Surrogate-model predictions

{"formula": "TaN-ended TaN(0001) (ε-TaN type) covered by Ca(001)", "xc": "ML-r2SCAN+rVV10", "remark": "this method has passed no lab check, and failed one on pairs that react", "work of separation W_sep [J m-2]": 3.05}
{"formula": "I4/mmm MoSi2(110) on Fm-3m PtSn2(111)", "xc": "ML-r2SCAN+rVV10", "work of separation W_sep [J m-2]": 1.86}
{"formula": "M′-fergusonite-structured YTaO4(−111) covered by La(001)", "xc": "ML-r2SCAN+rVV10", "remark": "this method failed a lab check: a work of adhesion's change between two substrates", "work of separation W_sep [J m-2]": 1.26}
{"formula": "scheelite-structured HfGeO4(001) covered by Ni(111)", "xc": "ML-r2SCAN+rVV10", "remark": "this method failed a lab check: a work of adhesion's change between two substrates", "work of separation W_sep [J m-2]": 1.31}